Machine-learned estimates follow: all values approximate what the named method would give, and none is a calculation or measurement. Some random noise has been added.

In surrogate HSE06, the pairing energy for neutral defects (positive means attraction) associated with a substitutional boron impurity neighboring a substitutional silver impurity in Si (elemental silicon) is about 0.23 eV.
Note on an interstitial chlorine atom complexed with an interstitial nitrogen atom (Cl_i–N_i) in fluorite calcium fluoride: binding energy (positive if they attract) (between neutral defects) with surrogate HSE06 is 3.8 eV.
If you need the total binding energy for the dopant-decorated vacancy Se3BiV in diamond cubic Si (Fd-3m, #227) (remark: all defects neutral), surrogate HSE06 gives 10.1 eV.
Result for boron on the Si sublattice at the Y2Au/Si(001) interface (remark: an idealized interface), surrogate r2SCAN level, segregation energy (energy change on moving the dopant from inside the semiconductor to its most stable interface site): -0.8 eV.
If you need the binding energy (neutral pair from neutral constituents, positive means attraction) for vanadium on Ge's site next to interstitial Fe in diamond-cubic Ge (Fd-3m), surrogate HSE06 gives 1.84 eV.
Surrogate r2SCAN predicts the bulk-to-interface segregation energy for gold at an interstitial site at the plane of contact between Ni3Si and Ge(001) (remark: an idealized interface) to be -2.7 eV.
The surrogate r2SCAN+rVV10 value of the relaxed work of separation (cost per unit area of detaching the film, with the impurity on the more favourable face) for the Au(001)-on-LiYF4(112) interface carrying 0.82 ML of manganese (remark: this method failed a lab check: a work of adhesion's change between two substrates) is about 0.87 J/m2.
